Note: every value here is a machine-learned estimate of the named method's result; none was calculated or measured. Some random noise has been added.

As for the Ta(110)/C-ended antiperovskite-type Ti3AlC(111) boundary decorated with N at an areal density of 13.3 nm^-2 (remark: not checked against measurements), the separation energy per unit area (after relaxation, impurity kept on the side that minimizes the energy) with ML-estimated r2SCAN comes out at 3.3 J/m².
For an overlayer of NiAl(110) on Li2O(110) (antifluorite structure) with S at a dose of 1.4e15 cm^-2 at the buried interface (remark: this method failed a lab check: a work of adhesion's change between two substrates), ML-estimated r2SCAN+rVV10 gives the interfacial work of separation as 0.7 J/m2.
Modelling Mn at an interstitial site placed at the Sc5Si3 (Mn5Si3 type)-on-Ge(001) interface (remark: an idealized interface) with ML-estimated r2SCAN, one finds that the bulk-to-interface segregation energy is -3.2 eV.
Here the binding energy for the nearest-neighbour configuration of substitutional Ni on the Be site and Se on the O sublattice in BeO (remark: all defects neutral) is given by ML-estimated HSE06 as 1.6 eV.
The ML-estimated r2SCAN prediction for the interfacial work of separation of W(110) on TaN(001) (rock salt structure) with Mn at a dose of 1.0e15 cm^-2 between them (remark: not checked against measurements) is 4.12 J/m².
Note on one Nb atom in an interstitial position at the interface of amorphous Si0.9Ge0.1O2 on Si(001) (remark: an idealized interface; a learned potential made the glass): bulk-to-interface segregation energy with ML-estimated r2SCAN is about -0.7 eV.
Entry for the Sn/Si(001) interface with S on the Si sublattice (remark: an idealized interface): ML-estimated r2SCAN bulk-to-interface segregation energy = -1.9 eV.
The dopant segregation energy (best interface site relative to the semiconductor interior, negative if the interface is preferred) obtained with ML-estimated r2SCAN for B at an interstitial site at the Si(001) face beneath a layer of amorphous Sc0.9Hf0.1O1.55 (remark: an idealized interface; a learned potential made the glass) is -3.65 eV.
